Estimates, from a fitted model

Likewise, Ca2BeSb2 possesses an ML-estimated static dielectric constant of 14.